Estimates, from a fitted model

For each compound: ML-estimated shear modulus [gigapascals]; ML-estimated formation enthalpy [eV per atom]; ML-estimated volume per atom [Å³ per atom]
P2Te3 17.2 0.04 27
Mn2.43Fe0.4324Co0.0376Ca0.12Al1.98Si3O12 96 -2.9 9.8
LiAs5 21.4 -0.19 22
IrNaO2 65 -1.2 11.1
K2Mg2InF9 28.1 -3.3 14.1
BiB6 131 0.00 10.5
Hg3Pr 17.4 -0.48 24
MoC0.0386S0.9254 53 -0.67 16.9